These calculated values have been blurred a little, so none is exact

wurtzite AlN, interstitial H next to interstitial N / approximate HSE06 / E(+1/0) − E_VBM: 1.96 eV
wurtzite GaN (P63mc), vacant Ga site beside C on the Ga site / approximate HSE06 / +2/+1 level, VBM-referenced: 0.91 eV